Task: estimate the ML-r²SCAN+rVV10 result for tetragonal Au1 Ba7 Bi7 Sc3 [P4/nmm].
Answer: Debye velocity 1.7 km/s

Q: What does ML-r²SCAN+U give for monoclinic Ni1 O9 Sn3 [Cc]?
A: The Debye velocity is 3.5 km/s.

Q: What does ML-r2SCAN meta-GGA give for Fe4GaN3 [P63/mmc]?
A: The Debye velocity is 4.1 km/s.

Task: estimate the ML-r²SCAN+rVV10 result for Bi2TaF8 [Pmc21].
Answer: Debye velocity 1.9 km/s

Task: estimate the ML-r²SCAN+rVV10 result for Ba5As9 [Fdd2].
Answer: Debye velocity 2.1 km/s

Task: estimate the ML-r2SCAN meta-GGA result for hexagonal Al3 Au2 Ir1 Zr3 [P6̄2m].
Answer: Debye velocity 3.1 km/s

Task: estimate the ML-r2SCAN meta-GGA result for Sc4LiRu2Ga [R-3m].
Answer: Debye velocity 3.0 km/s

Task: estimate the ML-r2SCAN meta-GGA result for orthorhombic Mo3 Pd13 [Amm2].
Answer: Debye velocity 2.9 km/s

Task: estimate the ML-r2SCAN meta-GGA result for triclinic Ga1 O9 Ta3 [P1].
Answer: Debye velocity 3.3 km/s

Q: What does ML-r²SCAN+rVV10 give for triclinic Ca3 Li4 P4 Sr1 [P1]?
A: The Debye velocity is 4.3 km/s.

Task: estimate the ML-r2SCAN meta-GGA result for ZrPdIn [P-62m].
Answer: Debye velocity 2.8 km/s

Q: What does ML-r2SCAN meta-GGA give for hexagonal Al1 Ba6 In1 N6 [P6₃/m]?
A: The Debye velocity is 2.2 km/s.

Task: estimate the ML-r2SCAN meta-GGA result for tetragonal Ir1 Pd1 Pt1 Ru1 [P4mm].
Answer: Debye velocity 3.2 km/s

Q: What does ML-r2SCAN meta-GGA give for orthorhombic In2 Mg1 Pd1 [Cmcm]?
A: The Debye velocity is 2.0 km/s.

Q: What does ML-r2SCAN meta-GGA give for LaRhSiN [P4/nmm]?
A: The Debye velocity is 3.7 km/s.

Task: estimate the ML-r2SCAN meta-GGA result for orthorhombic Al3 Au2 Ni1 Si3 [Cmmm].
Answer: Debye velocity 2.7 km/s